Machine-learning estimates, not calculations

We ran surrogate HSE06 on the 1NN complex of Be at a site normally held by Si with substitutional F on the Si site in β-SiC and found that its binding energy associated with Be_Si(-1) + F_Si(+1) → Be_Si–F_Si(0) is 1.87 eV.

We ran estimated HSE06 on Sn occupying one Al site in the first coordination shell of one O atom in an interstitial position in α-Al2O3 and found that its pair binding energy at total charge -3 is 0.12 eV.

We ran estimated HSE06 on a Ni atom at an interstitial site beside interstitial F in bulk 2H-MoS2 and found that its binding energy associated with F_i(-1) + Ni_i(+1) → F_i–Ni_i(0) is 0.51 eV.

When the Li_Ga-Na_i complex in wurtzite GaN is calculated with surrogate HSE06, the binding energy associated with Li_Ga(0) + Na_i(+1) → Li_Ga–Na_i(+1) is 0.62 eV.

When Zr at a site normally held by Si as a nearest neighbour of the Mg-on-Si substitution in beta-Si3N4 is calculated with surrogate HSE06 (remark: shallow levels aren't counted), the +1/0 thermodynamic level (from VBM) is 0.16 eV.

When Zn substituting for In paired with a Cu interstitial in In0.5Ga0.5As, with In and Ga in alternate (001) planes (the real alloy is mostly random) is calculated with ML-predicted HSE06, the binding energy, neutral complex from neutral partners is 1.1 eV.

When a nearest-neighbor pair of a Zr atom occupying a La site and S substituting for O in hexagonal La2O3 is calculated with ML-HSE06, the binding energy, neutral complex from neutral partners is 0.65 eV.

When a single Be atom replacing C adjacent to Be occupying one C site in diamond (C) is calculated with surrogate HSE06 (remark: shallow levels aren't counted), the transition level above valence band (-2/-3) is 4.95 eV.